Surrogate-model predictions

[estimated HSE06] rock-salt MgO, nearest-neighbor pair of a Mn_i interstitial and substitutional B on the Mg sublattice (remark: shallow levels aren't counted): thermodynamic charge transition level (+5/+4) from the valence band = 0.57 eV
[surrogate HSE06] diamond-cubic Ge [Fd-3m], Cr_Ge-F_i complex (remark: shallow levels aren't counted): transition level above valence band (+1/-1) = 0.21 eV